ML-r²SCAN+rVV10 with HSE06 band edges predicts that Ti<sub>3</sub>AlN(110) on CuGaSe<sub>2</sub>(103), lattice match 2 (remark: this method failed a lab check) has an electron barrier of 0.56 eV.
ML-r²SCAN predicts that Sr2Lu2O5 (Pnma) has a bulk modulus of 101 GPa.
ML-r²SCAN predicts that the Cs<sub>3</sub>Ni<sub>2</sub>Se<sub>4</sub> (011) surface (P-1, #2) (from the bulk band edges) has an ionization energy of 3.17 eV.
ML-DD-RSH-CAM predicts that S vacancy in TaW2ReS8 (Cm) (remark: further charges may be stable) has a transition level above valence band (0/-1) of 0.88 eV.
ML-r²SCAN+rVV10 with HSE06 band edges gives a CuZn(110)/rutile-type ZnF<sub>2</sub>(110) stack an electron barrier of 1.33 eV.
ML-r²SCAN+rVV10 predicts that K2Lu2Mn3Zn3S10 (P21/m) has an electron effective mass of 1.44 electron masses.
ML-r²SCAN+rVV10 with HSE06 band edges gives Cu<sub>3</sub>Ge(100) on MgI<sub>2</sub>(0001) (remark: this method failed a lab check) an electron barrier of 1.82 eV.
ML-r²SCAN with HSE06 band edges gives Ca vacancy in Na2CaNpO4 (P2/m) (in the growth that favours it most) (remark: further charges may be stable) a formation energy with Fermi level in mid gap of 0.65 eV.
ML-r²SCAN predicts that YHf3N4 (P63/mmc) (remark: without LO-TO splitting) has a highest zone-center phonon of 575 cm⁻¹.
ML-r²SCAN gives a neutral vanadium vacancy (Vac<sub>V</sub>) in VIn (Cmmm, #65) (vanadium-rich environment) a formation energy of 1.06 eV.
ML-r²SCAN predicts that LiAg<sub>3</sub>PbTiO<sub>6</sub> (C2, #5) has a hole mass of 1.86 m_e.
ML-r²SCAN gives Li<sub>3</sub>Sr<sub>2</sub>CuSi<sub>2</sub>O<sub>8</sub> (P2, #3) (at T = 300 K) an isotopically pure lattice thermal conductivity of 2.08 W/(m K).